Predictions of a model fitted to DFT for real and hypothetical materials (not calculations).

| crystal | space group | theory | hole effective mass [m₀] |
|---|---|---|---|
| Ag6CoMn3O10 | P1 | ML-r2SCAN+U | 3.2 |
| RbAg2F5 | C2/c, No. 15 | ML-r2SCAN | 2.3 |
| TaCo3(PO4)6 | R3, No. 146 | ML-r2SCAN | 11 |
| NiWO4 (nickel(II) tungstate) | C2/m, No. 12 | ML-r2SCAN+U | 4 |
| SrBi2Te4 | I422, No. 97 | ML-r2SCAN+rVV10 | 0.5 |
| MgTlAlGeAs4 | I-4, No. 82 | ML-r2SCAN+rVV10 | 0.4 |
| Cu3NbTeSe3 | R3m, No. 160 | ML-r2SCAN | 0.7 |
| C8H7ClO | P212121, No. 19 | ML-r2SCAN+rVV10 | 8 |
| CsScSnBr6 | P312, No. 149 | ML-r2SCAN+rVV10 | 12 |
| Hf3Au4Sn4 | Fd-3m | ML-r2SCAN | 0.8 |
| K3Sm2PO7 | P-1, No. 2 | ML-r2SCAN | 9 |
| MnZn3(CO3)4 | R-3, No. 148 | ML-r2SCAN | 7 |